These calculated values have been blurred a little, so none is exact

When Ta$_\text{i}$ diffusion in zircon-type ZrSiO$_4$ in I4$_1$/amd, No. 141 (q=+2, unpaired electrons: 1) is calculated with approximate r²SCAN, the migration energy along [0 0 1] is 0.32 eV.
We ran approximate r²SCAN on N$_\text{i}$ diffusion in anatase TiO$_2$ in I4$_1$/amd, No. 141 (q=+3) and found that its migration energy (E$_m$) for three-dimensional transport is 1.9 eV.
When Au migration by the interstitial mechanism in Si2N2O in Cmc21 (orthorhombic, charge +1) is calculated with approximate r²SCAN, the migration energy along [0 0 1] is 0.59 eV.